Estimates for ideal, clean interfaces

crystal & functional & remark & work of separation [J/m²] \\
\hline
Pm-3m FeCo(110) on P4mm BaTiO3(100) & ML-estimated r2SCAN+rVV10 & this method failed a lab check: work of separation & 1.7 \\
Pnma Pd$_3$B (001) on P2/c YTaO$_4$ (001) & ML-estimated r2SCAN+rVV10 & this method failed a lab check: work of separation & 1.1 \\
P6/mmm LaCu$_2$ (0001) on F$\bar{4}$3m InAs (111)A & ML-estimated r2SCAN+rVV10 & this method failed a lab check: work of separation & 1.9 \\
C2/c Cu$_6$Sn$_5$ (100) on Fm$\bar{3}$m KH (110) & ML-estimated r2SCAN+rVV10 & this method failed a lab check: work of separation & 0.9 \\
P4$_2$/mnm MoO$_2$ (100) on Fm$\bar{3}$m AgCl (110) & ML-estimated r2SCAN+rVV10 & this method failed a lab check: work of separation & 0.4 \\
R$\bar{3}$m Sr$_2$NI (10$\bar{1}$4) on P6$_3$mc ZnO (11$\bar{2}$0) & ML-estimated r2SCAN+rVV10 & - & 1.2 \\
P$\bar{3}$1m Ta$_2$N (0001) on Pnma SnS (100) & ML-estimated r2SCAN+rVV10 & this method failed a lab check: work of separation & 2.4 \\
W(110) on TaB(101) (CrB structure) & ML-estimated r2SCAN+rVV10 & this method has passed no lab check, and failed one on pairs that react & 4.8 \\
I4$_1$/amd Mo$_2$N (101) on Fm$\bar{3}$m PbSe (100) & ML-estimated r2SCAN+rVV10 & this method failed a lab check: work of separation & 2.6 \\
Fm$\bar{3}$m YB$_{12}$ (111) on P6$_3$/mmc Ti$_2$AlC (0001) & ML-estimated r2SCAN+rVV10 & - & 8.4 \\
P6$_3$/mmc Ti$_2$GaC (0001) on Fm$\bar{3}$m Pt (110) & ML-estimated r2SCAN+rVV10 & - & 6.1 \\
Fm$\bar{3}$m NdSe (100) on Fm$\bar{3}$m Th (100) & ML-estimated r2SCAN+rVV10 & - & 1.3 \\
Fm$\bar{3}$m PbSe (110) on P6$_3$/mmc BN (0001) & ML-estimated r2SCAN+rVV10 & - & 0.3 \\
Fm$\bar{3}$m Li$_2$Se (111) on P$\bar{3}$m1 CaCd$_2$As$_2$ (0001) & ML-estimated r2SCAN+rVV10 & - & 0.9 \\
Cmcm KCuO$_2$ (010) on Pm$\bar{3}$m BaSnO$_3$ (100) & ML-estimated r2SCAN+rVV10 & - & 0.9 \\
Pmmn Cu$_3$Al (100) on Pm$\bar{3}$m HfRu (111) & ML-estimated r2SCAN+rVV10 & - & 3.7 \\